# Estimates from a network trained on simulations for known or invented materials

1. Ir (iridium) in Fm-3m, no. 225, dilute Mn impurity: ML-r²SCAN solution energy E_sol (elemental solute reference) -0.92 eV
2. amorphous Al50Si28Y12B10 oxynitride with 83% N: ML-r²SCAN with HSE06's shift (remark: a learned potential made the glass; this method failed a lab check) predicted Tauc gap 4.17 eV
3. Zr2GeO6 in I41/a, no. 88: ML-r²SCAN formation energy -3.11 eV/atom
4. C18H16S2 in P-1, H on S's site: ML-r²SCAN with HSE06 band edges (remark: further charges may be stable) transition level ε(−/0) measured from the VBM 2.48 eV
5. melt-quenched amorphous Zr0.69Al0.31Ox: ML-r²SCAN+rVV10 (remark: a learned potential made the glass) Young's modulus (Y) 144 GPa
6. SrRuVO6 in P63, Cl on O's site: ML-r²SCAN with HSE06 band edges (remark: further charges may be stable) transition level ε(0/+) measured from the VBM 1.71 eV
7. potassium bismuth protactinium oxide K2BiPaO6 in P23, no. 195, (1 1 0)-oriented surface: ML-r²SCAN γ_surf 0.88 J/m^2
8. La3Co2In3 in C2/m: ML-r²SCAN compression modulus 56 GPa
9. dysprosium ruthenium tin silicide Dy3Ru3SnSi2 in P-62m, no. 189: ML-r²SCAN compression modulus 137 GPa
10. amorphous Pb58Bi18Te17Ba7 oxide: ML-r²SCAN (remark: a learned potential made the glass) static dielectric constant 18.3
11. GeUTe(1 1 0) slab in P4/nmm, no. 129: ML-r²SCAN work function φ 4.06 eV
12. Mn solute in hcp Co at 400 K: ML-r²SCAN ΔG_seg (bulk → GB) -0.23 eV